monoclinic Mn₁₅ReTe₁₆ (No. 8) by ML-r2SCAN+rVV10 → absolute spin polarisation at the Fermi level 8.4 %
orthorhombic Be₂VN₃ (No. 64) by ML-r2SCAN+SOC → r²SCAN energy gap with spin-orbit interaction 1.63 eV